Estimates for ideal, clean interfaces

Rb₃AuO (100) grown on SrSb₂O₆ (10-12)
functional: ML-r2SCAN+rVV10
work per unit area to separate the interface into two free surfaces: 1.19 J m⁻²

Hf₂S (0001) grown on Ti₂AlN (0001)
functional: ML-r2SCAN+rVV10
work per unit area to separate the interface into two free surfaces: 4.01 J m⁻²

TiW (111) [bcc (111)] grown on Ti₂GaN (0001)
functional: ML-r2SCAN+rVV10
work per unit area to separate the interface into two free surfaces: 4.53 J m⁻²

Ni₂In₃ (01-11) grown on In (110)
functional: ML-r2SCAN+rVV10
work per unit area to separate the interface into two free surfaces: 1.67 J m⁻²

CoAl (110) grown on IrAs₃ (110)
functional: ML-r2SCAN+rVV10
remark: this method failed a lab check: work of separation
work per unit area to separate the interface into two free surfaces: 2.54 J m⁻²

Pbcn W2C(101) on P63/mmc Tc(0001)
functional: ML-r2SCAN+rVV10
work per unit area to separate the interface into two free surfaces: 4.86 J m⁻²

SrMg₂As₂ (0001) grown on Ge (111)
functional: ML-r2SCAN+rVV10
work per unit area to separate the interface into two free surfaces: 1.1 J m⁻²

CoAl(110) on NiSi(111) (MnP structure)
functional: ML-r2SCAN+rVV10
remark: this method has passed no lab check, and failed one on pairs that react
reversible work per unit area to separate the interface into two free surfaces: 3.62 J m⁻²

hexagonal CdS (11-20) grown on Xe (100)
functional: ML-r2SCAN+rVV10
work per unit area to separate the interface into two free surfaces: 0.16 J m⁻²

R-3m RbHoO2(10-14) on P2/c YTaO4(010)
functional: ML-r2SCAN+rVV10
work per unit area to separate the interface into two free surfaces: 0.97 J m⁻²

In (001) grown on CdP₂ (100)
functional: ML-r2SCAN+rVV10
remark: this method failed a lab check: work of separation
work per unit area to separate the interface into two free surfaces: 0.81 J m⁻²

NiGe (001) grown on TiO₂ (100) [P4₂/mnm]
functional: ML-r2SCAN+rVV10
remark: this method failed a lab check: work of separation
work per unit area to separate the interface into two free surfaces: 0.79 J m⁻²

Pd₄S (100) grown on BiO₂ (100)
functional: ML-r2SCAN+rVV10
remark: this method failed a lab check: work of separation
work per unit area to separate the interface into two free surfaces: 1.71 J m⁻²

Fm-3m Co(100) on P-62m SrAs(10-10)
functional: ML-r2SCAN+rVV10
remark: this method failed a lab check: work of separation
work per unit area to separate the interface into two free surfaces: 2.2 J m⁻²

Pm-3m ZrIr3(111) on P6/mmm MgB2(0001)
functional: ML-r2SCAN+rVV10
work per unit area to separate the interface into two free surfaces: 5.32 J m⁻²

BaTe₃ (100) grown on BP (110)
functional: ML-r2SCAN+rVV10
work per unit area to separate the interface into two free surfaces: 0.82 J m⁻²

I4/mmm Y2BiO2(101) on P42/mnm TiO2(100)
functional: ML-r2SCAN+rVV10
remark: this method failed a lab check: work of separation
work per unit area to separate the interface into two free surfaces: 1.64 J m⁻²

Ti₅Se₄ (110) grown on Cu (110)
functional: ML-r2SCAN+rVV10
work per unit area to separate the interface into two free surfaces: 1.66 J m⁻²

VSi₂ (11−21) with a Li (110) overlayer
functional: ML-r2SCAN+rVV10
remark: this method has passed no lab check, and failed one on pairs that react
reversible work per unit area to separate the interface into two free surfaces: 1.68 J m⁻²

Fd-3m PrMg2(111) on P63/mmc Ti2GaC(0001)
functional: ML-r2SCAN+rVV10
work per unit area to separate the interface into two free surfaces: 2.75 J m⁻²

Ni₂Si (001) grown on NdMg₂ (110)
functional: ML-r2SCAN+rVV10
work per unit area to separate the interface into two free surfaces: 3.34 J m⁻²

Pa-3 PdAs2(110) on Cmcm CrB(021)
functional: ML-r2SCAN+rVV10
work per unit area to separate the interface into two free surfaces: 3.11 J m⁻²

HoRh (110) grown on ScB₂ (0001)
functional: ML-r2SCAN+rVV10
work per unit area to separate the interface into two free surfaces: 4.35 J m⁻²

Fd-3m LaRu2(110) on Fd-3m ZrW2(110)
functional: ML-r2SCAN+rVV10
work per unit area to separate the interface into two free surfaces: 5.56 J m⁻²